Learned estimates of DFT results

ML-r²SCAN run on CrBa₃O₆ (Cmc2₁, #36) (remark: without LO-TO splitting) finished: highest phonon wavenumber at q = 0 (without LO–TO splitting) = 896 cm-1
ML-r²SCAN run on TiZr₂Pb₃O₉ (Cm, #8) (remark: without LO-TO splitting) finished: highest phonon wavenumber at q = 0 (without LO–TO splitting) = 767 cm-1
ML-r²SCAN run on Mg8Mn4Co7P7O43 (P-1) (remark: without LO-TO splitting) finished: highest phonon wavenumber at q = 0 (without LO–TO splitting) = 1093 cm-1
ML-r²SCAN run on RhNi₂Ta (P4/mmm, #123) (remark: without LO-TO splitting) finished: highest phonon wavenumber at q = 0 (without LO–TO splitting) = 258 cm-1
ML-r²SCANh run on WInN₃ (Cc, #9) (remark: without LO-TO splitting) finished: highest phonon wavenumber at q = 0 (without LO–TO splitting) = 1110 cm-1
ML-r²SCAN run on IrMn₂Si (I4̄m2, #119) (remark: without LO-TO splitting) finished: highest phonon wavenumber at q = 0 (without LO–TO splitting) = 322 cm-1
ML-r²SCAN run on CdCu₂SiTe₂S₂ (C2, #5) (remark: without LO-TO splitting) finished: highest phonon wavenumber at q = 0 (without LO–TO splitting) = 460 cm-1
ML-r²SCAN+U run on InMnMg₂O₅ (P2₁, #4) (remark: without LO-TO splitting) finished: highest phonon wavenumber at q = 0 (without LO–TO splitting) = 654 cm-1
ML-r²SCAN run on HgGa₆Al₂P₁₀ (P1̄, #2) (remark: without LO-TO splitting) finished: highest phonon wavenumber at q = 0 (without LO–TO splitting) = 444 cm-1
ML-r²SCAN run on NaCa₂Ge₃O₉H (P1̄, #2) (remark: without LO-TO splitting) finished: highest phonon wavenumber at q = 0 (without LO–TO splitting) = 2883 cm-1
ML-r²SCAN+U run on Ra3Te2O9 (Cm) (remark: without LO-TO splitting) finished: highest phonon wavenumber at q = 0 (without LO–TO splitting) = 756 cm-1
ML-r²SCAN run on HfNb5C4 (C2/m) (remark: without LO-TO splitting) finished: highest phonon wavenumber at q = 0 (without LO–TO splitting) = 669 cm-1
ML-r²SCAN run on Ti₂BaO₄ (Immm, #71) (remark: without LO-TO splitting) finished: highest phonon wavenumber at q = 0 (without LO–TO splitting) = 629 cm-1
ML-r²SCAN run on CaLu₇P₈Pd₈ (Pnma, #62) (remark: without LO-TO splitting) finished: highest phonon wavenumber at q = 0 (without LO–TO splitting) = 360 cm-1
ML-r²SCAN run on Sr₂LaC₂O₆F₃ (Pbcn, #60) (remark: without LO-TO splitting) finished: highest phonon wavenumber at q = 0 (without LO–TO splitting) = 1571 cm-1
ML-r²SCAN run on K5LaO4 (Pmmn) (remark: without LO-TO splitting) finished: highest phonon wavenumber at q = 0 (without LO–TO splitting) = 463 cm-1
ML-HSE06 run on Na2Ca2(SeO4)3 (I213) (remark: without LO-TO splitting) finished: highest phonon wavenumber at q = 0 (without LO–TO splitting) = 926 cm-1
ML-r²SCAN+rVV10 run on Mg₂BaSb₂ (P3̄m1, #164) (remark: without LO-TO splitting) finished: highest phonon wavenumber at q = 0 (without LO–TO splitting) = 240 cm-1
ML-r²SCAN+rVV10 run on Rb₁₀Tl₂GeAu₂S₁₁ (Pn3̄, #201) (remark: without LO-TO splitting) finished: highest phonon wavenumber at q = 0 (without LO–TO splitting) = 371 cm-1
ML-r²SCAN run on ordered Mg₀.₈Cd₀.₂Te (P3m1, #156) (remark: without LO-TO splitting) finished: highest phonon wavenumber at q = 0 (without LO–TO splitting) = 290 cm-1
ML-r²SCAN+rVV10 run on MgBaSbBr (P4/nmm, #129) (remark: without LO-TO splitting) finished: highest phonon wavenumber at q = 0 (without LO–TO splitting) = 241 cm-1
ML-r²SCAN+U+rVV10 run on chromium germanium tritelluride (Fdd2, #43) (remark: without LO-TO splitting) finished: highest phonon wavenumber at q = 0 (without LO–TO splitting) = 250 cm-1
ML-r²SCAN run on LuCoIn (F-43m) (remark: without LO-TO splitting) finished: highest phonon wavenumber at q = 0 (without LO–TO splitting) = 185 cm-1
ML-r²SCAN+U run on trinickel tellurate (R3, #146) (remark: without LO-TO splitting) finished: highest phonon wavenumber at q = 0 (without LO–TO splitting) = 689 cm-1